crystal & symmetry & method & incompressibility [GPa] \\
\hline
Ca$_5$V$_2$O$_{10}$ (calcium vanadium oxide) & P2$_1$/c, monoclinic & ML-r²SCAN+U & 68 \\
InSb$_3$O$_6$ & Pbca, orthorhombic & ML-r²SCAN+rVV10 & 50.7 \\